ML-r2SCAN gives non-crystalline silicon boron oxynitride (Si0.8B0.2O1.358N0.361) (remark: a learned potential made the glass) a static relative permittivity ε_r of 4.37.

ML-r2SCAN gives non-crystalline Al0.83Te0.17Ox (remark: a learned potential made the glass) a static relative permittivity ε_r of 10.0.

ML-r2SCAN gives non-crystalline Se0.53Sb0.28Te0.19 (remark: a learned potential made the glass) a static relative permittivity ε_r of 30.3.

ML-r2SCAN gives non-crystalline silicon tungsten oxynitride (Si0.61W0.39O0.933N0.971) (remark: a learned potential made the glass) a static relative permittivity ε_r of 10.1.

ML-r2SCAN gives non-crystalline Al0.52Zr0.42Si0.06Ox (remark: a learned potential made the glass) a static relative permittivity ε_r of 14.3.

ML-r2SCAN gives non-crystalline W0.32Ge0.32Mg0.25Hf0.11Ox (remark: a learned potential made the glass) a static relative permittivity ε_r of 9.5.

ML-r2SCAN predicts that amorphous H54B21Si12O13 at 2.376 g/cm³ (remark: a learned potential made the glass) has a static relative permittivity ε_r of 7.7.

ML-r2SCAN predicts that non-crystalline Al0.74Ta0.15Te0.11Ox (remark: a learned potential made the glass) has a static relative permittivity ε_r of 10.9.

ML-r2SCAN gives amorphous Sc47O36C17 oxide (remark: a learned potential made the glass) a static relative permittivity ε_r of 14.2.

ML-r2SCAN gives non-crystalline Hf0.57Y0.23Zr0.2Ox (remark: a learned potential made the glass) a static relative permittivity ε_r of 20.3.

ML-r2SCAN gives amorphous As33Ge31Se36 (remark: a learned potential made the glass) a static relative permittivity ε_r of 14.8.

ML-r2SCAN predicts that non-crystalline Se0.83Hf0.17 (remark: a learned potential made the glass) has a static relative permittivity ε_r of 12.1.

ML-r2SCAN gives non-crystalline Se0.58Ge0.23Si0.12S0.07 (remark: a learned potential made the glass) a static relative permittivity ε_r of 7.9.

ML-r2SCAN gives amorphous As84Cu16 oxynitride with 28% N (remark: a learned potential made the glass) a static relative permittivity ε_r of 11.0.

ML-r2SCAN gives amorphous Si55Y28Al17 oxynitride with 10% N (remark: a learned potential made the glass) a static relative permittivity ε_r of 8.9.

ML-r2SCAN gives non-crystalline Ti0.83Al0.12P0.05Ox (remark: a learned potential made the glass) a static relative permittivity ε_r of 24.8.

ML-r2SCAN predicts that amorphous Zr55Bi37Ti8 oxide (remark: a learned potential made the glass) has a static relative permittivity ε_r of 25.5.

ML-r2SCAN gives non-crystalline Se0.63Ge0.22Si0.15 (remark: a learned potential made the glass) a static relative permittivity ε_r of 8.7.

ML-r2SCAN predicts that non-crystalline Hf0.57La0.22Si0.11Ti0.1Ox (remark: a learned potential made the glass) has a static relative permittivity ε_r of 18.9.

ML-r2SCAN predicts that amorphous Ge62Sn27Ga11 oxide (remark: a learned potential made the glass) has a static relative permittivity ε_r of 9.0.

ML-r2SCAN predicts that non-crystalline Si0.62Al0.22B0.16Ox (remark: a learned potential made the glass) has a static relative permittivity ε_r of 4.26.

ML-r2SCAN gives non-crystalline Zr0.53Ba0.34Ta0.13Ox (remark: a learned potential made the glass) a static relative permittivity ε_r of 18.1.

ML-r2SCAN predicts that amorphous Te73Ta27 oxide (remark: a learned potential made the glass) has a static relative permittivity ε_r of 23.3.

ML-r2SCAN predicts that non-crystalline Zr0.76Si0.2Ba0.04Ox (remark: a learned potential made the glass) has a static relative permittivity ε_r of 18.1.